* monoclinic SrAl<sub>2</sub>As (P2<sub>1</sub>/m): ML-r2SCAN imaginary part of the interband dielectric function at 5 eV 7.08